# Neural-network predictions for possibly hypothetical materials (not first-principles results)

formula & symmetry & case & functional & ionization energy [eV] \\
\hline
cubic manganese chromium sulfide MnCr$_{2}$S$_{4}$ & No. 227 & (1 0 0) surface, from the bulk band edges & ML-HSE06 & 6.6 \\